Properties predicted by machine learning for real and hypothetical materials (not first-principles results):

1. triclinic ZrCu3GeSe4O (No. 2): ML-r²SCAN universal anisotropy index 1.05
2. tetragonal DyCo2Si2 (No. 139): ML-r²SCAN universal anisotropy index 0.159